## triclinic ClKO2Se in P-1, (11-2) surface plane
ML-DFT (r2SCAN) results
ionisation energy: 6.7 eV

## monoclinic Cr5KS8 in C2/m, (010) surface plane, from the bulk band edges
ML-DFT (r2SCAN) results
ionisation energy: 5.5 eV